# Learned estimates of DFT results for materials that may not exist

ML-r²SCAN+rVV10 predicts that non-crystalline Ga0.19Si0.55Te0.26 (remark: a learned potential made the glass) has an elastic modulus of 63 GPa.